Estimates from a network trained on simulations.

Crystal  Symmetry  System  Functional  Result
RbBi3F10  P63mc  -  ML-r2SCAN meta-GGA  hole mass 8.5 m_e
Ba2HfF8 (100) surface  No. 62  from the bulk band edges  ML-HSE06 hybrid DFT  ionization potential 9.11 eV